Task: estimate the ML-r2SCAN result for CaRh2Al [P4/mmm, tetragonal].
Answer: imaginary part of the dielectric constant due to interband transitions at 5 eV 6.70

Task: estimate the ML-r2SCAN result for SrBaAgGe [F-43m, cubic].
Answer: imaginary part of the dielectric constant due to interband transitions at 5 eV 4.47

Q: What does ML-r2SCAN give for Fe2HfB [P4/mmm, tetragonal]?
A: The imaginary part of the dielectric constant due to interband transitions at 5 eV is 10.5.

Q: What does ML-r2SCAN give for La8InGe2 [Immm, orthorhombic]?
A: The imaginary part of the dielectric constant due to interband transitions at 5 eV is 6.02.